Surrogate-model predictions

1. Ho(0001) on RuSb2(110): estimated r2SCAN+rVV10 (remark: this method failed a lab check: work of separation) work of separation 2.8 J/m²
2. TbTe(100) on TiS2(0001): estimated r2SCAN+rVV10 (remark: this method failed a lab check: work of separation) work of separation 1.2 J/m²
3. Nb3Te4(10-10) on MgCu2(100): estimated r2SCAN+rVV10 work of separation 1.3 J/m²
4. P6/mmm YSi2(11-20) on Fm-3m Co2FeGa(111): estimated r2SCAN+rVV10 work of separation 4.2 J/m²